Neither calculated nor measured, every value below is a machine-learned model's estimate of what the named method would find. Some random noise has been added.

Density functional theory with ML-predicted r2SCAN+rVV10 puts the relaxed work of separation for Mg(0001) on Ti2N(111) (anti-rutile structure) with 12.5 atoms of manganese per square nanometre where the two meet (remark: this method has passed no lab check, and failed one on pairs that react) at 2.8 J/m2.
In this work, the relaxed separation work (lower of the values for leaving the impurity on the film or on the substrate) for the Cd(0001)/LaOBr(001) (matlockite structure) interface after the addition of 12.2 atoms/nm² of sulfur (remark: not checked against measurements) at the ML-predicted r2SCAN level is 0.03 J/m2.
Based on ML-predicted r2SCAN, the relaxed film-substrate work of separation for the Bi(0001)/Ti-terminated Ti2AlN(0001) (211 MAX structure) interface with 2.5e14 chlorine atoms per square centimetre (remark: not checked against measurements) is estimated at 1.18 J/m2.
In ML-predicted r2SCAN+rVV10, the relaxed adhesion energy (work per area to split the interface, minimized over which surface keeps the impurity) associated with the Ba(110)/Ta2C(01-11) (anti-CdI2 structure) junction incorporating aluminum at an areal density of 7.9 nm^-2 (remark: this method has passed no lab check, and failed one on pairs that react) is 2.3 J/m2.
Based on ML-predicted r2SCAN, the relaxed work of separation for the Rh(001)/PdCoO2(01-12) (delafossite structure) junction incorporating sulfur at 10.4 atoms per nm² (remark: not checked against measurements) is estimated at 0.5 J/m2.
Note on Tl(0001) on Mo2C(110) (ζ-Fe2N structure) with 4.2 atoms/nm² of chlorine where the two meet (remark: this method has passed no lab check, and failed one on pairs that react): relaxed separation work with ML-predicted r2SCAN+rVV10 is 1.01 J/m2.
ML-predicted r2SCAN work of separation (relaxed, with the impurity staying on whichever surface gives the lower energy) for the interface between Au(111) and B-terminated W2B(001) (CuAl2 structure) containing 7.6 carbon atoms per square nanometre (remark: not checked against measurements): 1.1 J/m2.
Note that the ML-predicted r2SCAN relaxed work of separation (cost per unit area of detaching the film, with the impurity on the more favourable face) for Ir(111) on Ta2O5(111) (B-type pentoxide structure) with an amount of chlorine equivalent to 1/4 ML between them (remark: not checked against measurements) is 0.2 J/m2.
[ML-predicted r2SCAN+rVV10] The relaxed work of separation for Pb(111) on Nb-terminated NbB2(0001) (aluminium diboride structure) with nitrogen at 9.3 atoms per nm² where the two meet (remark: this method has passed no lab check, and failed one on pairs that react) is 1.2 J/m2.
Note on Re(0001) on Hf-terminated SrHfO3(010) (orthorhombic perovskite structure) with a sheet density of 1.2e15 hydrogen atoms per cm² between them (remark: not checked against measurements): relaxed work of separation (impurity left on the energetically preferred surface) with ML-predicted r2SCAN is 0.26 J/m2.
Based on ML-predicted r2SCAN, the relaxed work of separation (impurity left on the energetically preferred surface) for an overlayer of Pt(111) on La2O3(0001) (A-type sesquioxide structure) with 5.3e14 sulfur atoms per square centimetre at the buried interface (remark: not checked against measurements) is estimated at 0.33 J/m2.
ML-predicted r2SCAN relaxed work of separation (impurity left on the energetically preferred surface) for the Ir(111)/PtCoO2(01-12) (delafossite structure) interface with 0.25 ML of fluorine (remark: not checked against measurements): 0.95 J/m2.
With exchange and correlation described by ML-predicted r2SCAN+rVV10, the film-substrate work of separation (including relaxation, with the impurity remaining on the surface where it is more stable) for an overlayer of Sb(0001) on RuB2(110) (ruthenium diboride structure) with 1.38 ML of chlorine at the buried interface (remark: this method has passed no lab check, and failed one on pairs that react) is about 0.6 J/m2.
For reference, the ML-predicted r2SCAN relaxed separation work for the Ni(111)/Pt-terminated PtCoO2(0001) (delafossite structure) boundary decorated with titanium at an areal density of 8.3 nm^-2 (remark: not checked against measurements) is 3.2 J/m2.
The ML-predicted r2SCAN number for the relaxed separation energy per unit area of MgSiN2(100) (β-NaFeO2 structure) covered first with a sheet density of 6.2e14 hydrogen atoms per cm² and then with Ba(110) (remark: not checked against measurements) is about 1.48 J/m2.
Note on Os(0001) on TiSi2(010) (C54 structure) with fluorine impurities at 6.2e14 cm⁻² between them (remark: not checked against measurements): work of separation (relaxed, with the impurity staying on whichever surface gives the lower energy) with ML-predicted r2SCAN is 1.8 J/m2.
For the relaxed interfacial work of separation for a layer of Ir(111) on a substrate of YTaO4(010) (M′-fergusonite structure) with nitrogen at 13.7 atoms per nm² sandwiched between them (remark: this method failed a lab check: a work of adhesion's change between two substrates), the ML-predicted r2SCAN+rVV10 value is 0.43 J/m2.
